Estimated by a model fitted to DFT

Task: estimate the estimated DFT-HSE06 result for Al on Ga's site next to Sn on In's site in CuAu-I ordered InGaAs2 (P-4m2) (an ordered alloy).
Answer: binding energy of the complex (> 0 is attractive) for (Al_Ga-Sn_In)^+ from Al_Ga^0 + Sn_In^+ -0.02 eV

Q: What does ML-estimated DFT-HSE06 give for As on S's site next to interstitial H in 2H-MoS2 (P63/mmc)?
A: The binding energy of the complex (> 0 is attractive) for (As_S-H_i)^0 from As_S^- + H_i^+ is 1.38 eV.

Task: estimate the estimated DFT-HSE06 result for the (B_Al–F_O) defect complex in α-Al2O3.
Answer: binding energy of the complex (> 0 is attractive) for (B_Al-F_O)^- from B_Al^2- + F_O^+ 2.13 eV

Task: estimate the ML-estimated DFT-HSE06 result for the (In_Hf–N_i) defect complex in m-HfO2.
Answer: binding energy of the complex (> 0 is attractive) for (In_Hf-N_i)^2+ from In_Hf^- + N_i^3+ 1.35 eV

Q: What does ML-predicted DFT-HSE06 give for the (S_C–K_i) defect complex in C (Fd-3m)?
A: The binding energy of the complex (> 0 is attractive) for (S_C-K_i)^- from S_C^- + K_i^+ + e⁻ is 2.9 eV.

Q: What does estimated DFT-HSE06 give for the (K_B–Ti_B) defect complex in c-BN?
A: The binding energy of the complex (> 0 is attractive) for Fermi level in the middle of the gap is 2.07 eV.

Q: What does ML-DFT-HSE06 give for the (Al_Hf–N_i) defect complex in ordered Hf0.5Zr0.5O2 (Pc) (an ordered alloy)?
A: The binding energy of the complex (> 0 is attractive) for neutral pair from neutral constituents is 2.52 eV.

Task: estimate the surrogate DFT-HSE06 result for S on P's site next to interstitial O in zinc-blende InP (F-43m).
Answer: binding energy of the complex (> 0 is attractive) for (S_P-O_i)^+ from S_P^+ + O_i^0 0.14 eV